Properties predicted by machine learning for real and hypothetical materials (not simulated directly):

[ML-r2SCAN+rVV10] La4SiAsTe2 (space group P2/m): interband imaginary permittivity ε″ at 5 eV = 9
[ML-r2SCAN] tetragonal NiCo₂Ir (space group No. 123): interband imaginary permittivity ε″ at 5 eV = 5.8
[ML-r2SCAN] orthorhombic Dy₃Zr₆Cu₄Ni₂As₄ (space group No. 71): interband imaginary permittivity ε″ at 5 eV = 10
[ML-r2SCAN+rVV10] Pt4Se2S (space group R-3m): interband imaginary permittivity ε″ at 5 eV = 6.0
[ML-r2SCAN] cubic Si₄Ru₃PtS₃ (space group No. 204): interband imaginary permittivity ε″ at 5 eV = 12
[ML-r2SCAN] tetragonal CePaP₂Se (space group No. 107): interband imaginary permittivity ε″ at 5 eV = 10
[ML-r2SCAN] PdGe3Cu2 (space group P-3m1): interband imaginary permittivity ε″ at 5 eV = 7.2
[ML-r2SCAN] Y2MgCu4Si3 (space group P-1): interband imaginary permittivity ε″ at 5 eV = 8.5
[ML-r2SCAN] triclinic Cr₄GeB (space group No. 2): interband imaginary permittivity ε″ at 5 eV = 11
[ML-r2SCAN] tetragonal Hf₁₁TiC₇ (space group No. 116): interband imaginary permittivity ε″ at 5 eV = 8.2
[ML-r2SCAN] orthorhombic Ca₃Sc₂NiAu₂ (space group No. 25): interband imaginary permittivity ε″ at 5 eV = 4.6
[ML-r2SCAN] monoclinic Y₁₄Al₂₁V₅Si₃P₁₄ (space group No. 6): interband imaginary permittivity ε″ at 5 eV = 11